Compound & Symmetry & Method & ħω_p [eV] \\
\hline
La2CoSi4Ni6Pd & Pmm2 & ML-r2SCAN & 2.81 \\
Ti6InAl5 & Immm & ML-r2SCAN & 3.56 \\